compound  symmetry  theory  shear modulus [GPa]
Sr2Pt4Ge3Si  P-4m2  ML-DFT-r2SCAN  31.9
BaZn2Zr2O7  Cm  ML-DFT-r2SCAN  56
CdCoC2O6  P-1  ML-r2SCAN+U  43.6
CaTa5MnO11  P21/c  ML-DFT-r2SCAN  91